Ba2V3Cd3In2O10 (P-1) / ML-DFT-r2SCAN (remark: without LO-TO splitting) / highest phonon wavenumber at q = 0 (without LO–TO splitting): 744 1/cm